At the ML-r2SCAN+rVV10 level, the LaOBr(001)/Re(0001) interface (remark: this method failed a lab check) shows a work of separation W$_{sep}$ of 0.52 J/m2. At the ML-r2SCAN+rVV10 level, the Ti-terminated PbTiO$_3$(100)/In(101) interface (remark: this method failed a lab check) shows a work of separation W$_{sep}$ of 0.69 J/m2. At the ML-r2SCAN+rVV10 level, the SnO$_2$(100)/Nb(110) interface (remark: this method failed a lab check) shows a work of separation W$_{sep}$ of 4.34 J/m2. According to ML-r2SCAN+rVV10, Sb(0001) on NaTaO3(120) (orthorhombic perovskite structure) (remark: this method failed a lab check) has a work of separation W$_{sep}$ of 0.21 J/m2. At the ML-r2SCAN+rVV10 level, the AlF$_3$(11$\bar{2}$0)/TiN(001) interface (remark: this method failed a lab check) shows a work of separation W$_{sep}$ of 0.51 J/m2. According to ML-r2SCAN+rVV10, the InTaO$_4$(010)/TiAl(101) interface (remark: this method failed a lab check) has a work of separation W$_{sep}$ of 2.40 J/m2. According to ML-r2SCAN+rVV10, Pt3Sn(111) on Mo2C(101) (ζ-Fe2N structure) (remark: this method failed a lab check) has a work of separation W$_{sep}$ of 3.57 J/m2. According to ML-r2SCAN+rVV10, the TiAl-terminated Ti$_3$AlC(001)/Cu(111) interface (remark: this method failed a lab check) has a work of separation W$_{sep}$ of 3.13 J/m2. At the ML-r2SCAN+rVV10 level, Os(0001) on NaF(001) (rock salt structure) (remark: this method failed a lab check) shows a work of separation W$_{sep}$ of 0.42 J/m2. At the ML-r2SCAN+rVV10 level, the tetragonal zirconia-structured HfO$_2$(001)/K(110) interface (remark: this method failed a lab check) shows a work of separation W$_{sep}$ of 0.55 J/m2. At the ML-r2SCAN+rVV10 level, the CaTiO$_3$(100)/Pt(111) interface (remark: this method failed a lab check) shows a work of separation W$_{sep}$ of 1.05 J/m2. According to ML-r2SCAN+rVV10, the Hf-terminated HfB$_2$(0001)/Au(111) interface (remark: this method failed a lab check) has a work of separation W$_{sep}$ of 4.34 J/m2. According to ML-r2SCAN+rVV10, the BaSO$_4$(001)/Au(111) interface (remark: this method failed a lab check) has a work of separation W$_{sep}$ of 0.42 J/m2. At the ML-r2SCAN+rVV10 level, the Sb$_2$O$_3$(100)/Cu$_3$Au(111) interface (remark: this method failed a lab check) shows a work of separation W$_{sep}$ of 0.48 J/m2. At the ML-r2SCAN+rVV10 level, the PdCoO$_2$(01$\bar{1}$2)/La(111) interface (remark: this method failed a lab check) shows a work of separation W$_{sep}$ of 3.84 J/m2. According to ML-r2SCAN+rVV10, the NbSi$_2$(11$\bar{2}$1)/CuPd(110) interface (remark: this method failed a lab check) has a work of separation W$_{sep}$ of 3.75 J/m2. At the ML-r2SCAN+rVV10 level, Sb(0001) on Pd2Si(10−11) (Fe2P structure) (remark: this method failed a lab check) shows a work of separation W$_{sep}$ of 1.15 J/m2. At the ML-r2SCAN+rVV10 level, the Sc$_2$Si$_2$O$_7$(110)/Nb(110) interface (remark: this method failed a lab check) shows a work of separation W$_{sep}$ of 1.53 J/m2. According to ML-r2SCAN+rVV10, the CaF$_2$(110)/CoAl(110) interface (remark: this method failed a lab check) has a work of separation W$_{sep}$ of 0.53 J/m2. According to ML-r2SCAN+rVV10, the MgTiO$_3$(0001)/Au(001) interface (remark: this method failed a lab check) has a work of separation W$_{sep}$ of 0.77 J/m2. At the ML-r2SCAN+rVV10 level, the MoSi$_2$(101)/Mo(110) interface (remark: this method failed a lab check) shows a work of separation W$_{sep}$ of 4.60 J/m2. According to ML-r2SCAN+rVV10, the PtSi(111)/Sn(100) interface (remark: this method failed a lab check) has a work of separation W$_{sep}$ of 1.62 J/m2. According to ML-r2SCAN+rVV10, Ag(111) on ZrSi(210) (FeB structure) (remark: this method failed a lab check) has a work of separation W$_{sep}$ of 2.10 J/m2. At the ML-r2SCAN+rVV10 level, the Li$_2$O(110)/Mg(0001) interface (remark: this method failed a lab check) shows a work of separation W$_{sep}$ of 0.80 J/m2.